All results below come from a machine-learned surrogate that estimates what the named method would give; none is a calculation or measurement. Some random noise has been added.

Estimated neutral binding energy (referenced to the two isolated neutral defects, positive if pairing is favoured) for substitutional N on the S site adjacent to one Cr atom in place of a host Mo atom in monolayer MoS2 (ML-estimated HSE06): about 0.8 eV.
Going by ML-estimated HSE06, the pair dissociation energy (energy needed to split the neutral pair into isolated neutral defects) for a single W atom replacing Mo directly beside the Mo monovacancy in monolayer MoSe2 should be about 0.6 eV.
We report the ML-estimated HSE06 binding energy (neutral pair relative to its separate neutral parts, positive if bound) for the first-neighbour pair formed by the F_C substitutional defect and substitutional Ti in C (Fd-3m) as 4.7 eV.
For reference, the ML-estimated HSE06 pair dissociation energy (energy needed to split the neutral pair into isolated neutral defects) for Co at a site normally held by Hf and an extra Zr atom between lattice sites side by side in HfZrO4 (Pc) is 8.4 eV.
ML-estimated HSE06 | the 1NN complex of the Sb-on-O substitution with a single F interstitial in Si2N2O (Cmc21) | binding energy (energy released when two neutral defects form a neutral pair) | 1.7 eV
The short answer is that the ML-estimated HSE06 pair binding energy (neutral charge states, negative if unbound) for an interstitial Mn atom and a single Li atom replacing In side by side in zinc-blende InP is 2.0 eV.
Applied to interstitial Cu and an interstitial Mo atom on neighbouring sites in In2O3 (Ia-3), ML-estimated HSE06 gives the neutral-state binding energy as 0.0 eV.
Checked the ML-estimated HSE06 pairing energy (isolated neutral defects minus neutral pair, positive if bound) for rutile TiO2 with one Cl atom in place of a host O atom sitting right next to a single Co atom replacing Ti and got about 3.40 eV.
Using ML-estimated HSE06, we find that the binding energy (neutral pair relative to its separate neutral parts, positive if bound) for CdTe with substitutional In on the Cd site sitting right next to an extra F atom between lattice sites is about 2.4 eV.
For a complex of the Te-on-O substitution and an interstitial H atom at nearest-neighbour separation in Y2O3, the neutral binding energy (referenced to the two isolated neutral defects, positive if pairing is favoured) at the ML-estimated HSE06 level of theory is 0.3 eV.
